Within ML-r2SCAN+rVV10, Ge₄H₈N₂O₅ [#62] is found to have an effective electron mass in the c direction of 1.2 m₀.